Output of a DFT surrogate for known or invented materials (not first-principles results):

Calculations on a (001) slab of NbTc2Pt (space group Pmmn) with ML-r2SCAN yield a work function Φ of 4.77 eV.